orthorhombic HfTa3B4 (Pmm2, No. 25) / ML-r²SCAN / electrical resistivity at 300 K 13 μΩ-cm
monoclinic Ru2InSb5 (C2/m, No. 12) / ML-r²SCAN / electrical resistivity at 300 K 117 μΩ-cm
tetragonal MoPt6Al (P4/mmm, No. 123) / ML-r²SCAN / electrical resistivity at 300 K 38 μΩ-cm
K4Be2O (P4/nmm) / ML-GGA-PBEsol / electrical resistivity at 300 K 11 μΩ-cm